Machine-learning estimates, not calculations

We ran estimated HSE06 on the (Bi_{Ge}–Cl_{i}) defect complex in Ge and found that its E_bind ((Bi_{Ge}–Cl_{i})[+] formed from Bi_{Ge}[+] + Cl_{i}[0], isolated defects minus complex) is 0.06 eV.
We ran ML-HSE06 on the (F_{C}–C_{i}) defect complex in 4H-SiC in P63mc, no. 186 and found that its E_bind ((F_{C}–C_{i})[0] formed from F_{C}[+] + C_{i}[-], isolated defects minus complex) is 4.67 eV.